ML-r2SCAN with HSE06 band edges gives Se on As's site in SrGa2As2 in P2/m (remark: further charges may be stable) a transition level above valence band (+1/0) of 0.80 eV. ML-DFT-HSE06 gives Br_Te in orthorhombic BaCuScTe2Se in Cmcm, no. 63 (remark: further charges may be stable) a transition level above valence band (+1/0) of 0.98 eV. ML-DFT-HSE06 predicts that Ir on Ga's site in InGaIr2S6 in P21/m (remark: further charges may be stable) has a transition level above valence band (+1/0) of 0.35 eV. ML-r2SCAN with HSE06 band edges gives V_C in monoclinic CaMgC3 in P21/m, no. 11 (remark: further charges may be stable) a transition level above valence band (+1/0) of 0.99 eV. ML-DFT-HSE06 predicts that O vacancy in La3BiO3 in P42/mnm (remark: further charges may be stable) has a transition level above valence band (+1/0) of 0.41 eV. ML-r2SCAN+rVV10 with HSE06 band edges predicts that H_i in rhombohedral CdInPSe in R3m, no. 160 (remark: further charges may be stable) has a transition level above valence band (+1/0) of 1.34 eV. ML-r2SCAN+rVV10 with HSE06 band edges gives V_S in monoclinic K2Ni3S4 in P21/c, no. 14 (remark: further charges may be stable) a transition level above valence band (+1/0) of 0.67 eV. ML-DFT-HSE06 predicts that Zr_Ba in cubic Ba6ZrO8 in Fm-3m, no. 225 (remark: further charges may be stable) has a transition level above valence band (+1/0) of 4.09 eV. ML-DFT-HSE06 predicts that H_i in cubic ordered In0.75Al0.25As in P-43m, no. 215 (remark: further charges may be stable) has a transition level above valence band (+1/0) of 0.98 eV. ML-r2SCAN with HSE06 band edges gives V_Sn in monoclinic SnTa2O6 in P2/c, no. 13 (remark: further charges may be stable) a transition level above valence band (+1/0) of 0.47 eV. ML-DFT-HSE06 gives O_i in orthorhombic CaGaO(YO3) in Ccc2, no. 37 (remark: further charges may be stable) a transition level above valence band (+1/0) of 1.00 eV. ML-DFT-HSE06 predicts that Se_H in trigonal La2H2TeSe in P-3m1, no. 164 (remark: further charges may be stable) has a transition level above valence band (+1/0) of 1.68 eV. ML-r2SCAN with HSE06 band edges gives interstitial O in Y2GeO5 in C2/c (remark: further charges may be stable) a transition level above valence band (+1/0) of 1.17 eV. ML-r2SCAN with HSE06 band edges predicts that W_Nb in trigonal KNa4NbO5 in P3, no. 143 (remark: further charges may be stable) has a transition level above valence band (+1/0) of 3.73 eV. ML-DD-RSH-CAM predicts that Nb_Ti in cubic Cu6TiO8 in Fm-3m, no. 225 (remark: further charges may be stable) has a transition level above valence band (+1/0) of 2.68 eV. ML-DFT-HSE06 gives O_I in orthorhombic Sc2IF5 in Cmmm, no. 65 (remark: further charges may be stable) a transition level above valence band (+1/0) of 0.59 eV.